- I41/a CaWO4(001)/P63/mmc AgAlO2(10-10) interface: ML-r²SCAN+rVV10 with HSE06 band edges band offset VBM(CaWO4) − VBM(AgAlO2) -2.09 eV
- Cmm2 V2MoO8(010)/P4mm BaTiO3(210) interface: ML-r²SCAN+rVV10 with HSE06 band edges band offset VBM(V2MoO8) − VBM(BaTiO3) -0.27 eV